Machine-learning estimates, not calculations

{"formula": "bixbyite indium oxide", "sg": "Ia3̄", "case": "Mo hopping between interstitial positions, q = +2", "xc": "surrogate r2SCAN", "migration barrier [eV]": 1.64}
{"formula": "cubic calcium fluoride", "sg": "Fm3̄m", "case": "nearest-neighbor Al_Ca–Sn_Ca pair", "xc": "ML-HSE06", "remark": "shallow levels aren't counted", "triple acceptor level (2-/3-) above E_v [eV]": 9.06}